formula & space group & system & functional & remark & result \\
\hline
a-Si31.5Zr8.9O17.3N42.3 & - & - & ML-r2SCAN+rVV10 & a learned potential made the glass & E-modulus 178 GPa \\
monoclinic Mn3Al4IrPd6Pt3 & C2/m & - & ML-DFT-r2SCAN & - & bulk modulus B_0 181 GPa \\
Sb3Ti electrode on a-ZrO2 & - & - & ML-DFT-r2SCAN & a learned potential made the glass & ideal work of separation with unrelaxed surfaces 0.87 J m-2 \\
orthorhombic BaAl2O4 (barium aluminate) & Pnma & interstitial barium (Ba(i)) diffusion, ion charge: 2, path: the easiest & ML-HSE06 on a learned potential's paths & - & migration energy barrier 1.47 eV \\
I4/m XeIF7(001) on I-42d AgGaS2(110) & - & - & ML-r2SCAN+rVV10 with HSE06 band edges & - & valence band discontinuity ΔE_v (positive if higher in XeIF7) -3.32 eV \\
tetragonal La2Zn7Al & P-4m2 & (1 0 0) surface & ML-RPBE & - & RPBE adsorption energy of H -0.34 eV \\
rhombohedral YNb4Si5 & R-3m & - & ML-DFT-r2SCAN & - & bulk modulus B_0 157 GPa \\
rhombohedral LaAlCo6Si6P5 & R3m & - & ML-DFT-r2SCAN & - & ω_p 2.41 eV \\
amorphous SiO2/HfO2 gate stack with 75% Pa–25% Tl oxide dipole layer & - & - & ML-DFT-r2SCAN & a learned potential made the glass; this method failed a lab check; the HfO2 is largely crystalline & ΔV_th -0.358 V \\
cubic Hf2PAs & F-43m & - & ML-DFT-r2SCAN & - & formation energy per atom -1.11 eV/atom \\
Ca/c-BN(001) contact & - & - & ML-DFT-r2SCAN & - & interfacial energy γ 2.36 J m-2 \\
Ba2RaLi6Ce3F24 & P21 & - & ML-DFT-HSE06 & - & predicted band-gap energy 4.36 eV \\
rhombohedral AgInO2 (silver indium oxide) & R-3m & hydrogen interstitial defect (H(i)) & ML-r2SCAN with HSE06 band edges & further charges may be stable & (0/+) charge transition level above the VBM 1.55 eV \\
orthorhombic TmAcSc2O6 & Pmc21 & - & ML-DFT-r2SCAN & - & conduction-band effective mass 1.86 m_0 \\
trigonal ZnHfSeO6 & P-31c & - & ML-DFT-r2SCAN & - & bulk modulus B_0 149 GPa \\
a-Hf29.9Si8O34.8N27.3 & - & - & ML-r2SCAN+rVV10 & a learned potential made the glass & E-modulus 157 GPa \\